Surrogate-model predictions

At the ML-estimated HSE06 level, C on O's site next to interstitial Cl in rock-salt MgO (remark: shallow levels aren't counted) shows a transition level above valence band (+1/0) of 3.17 eV.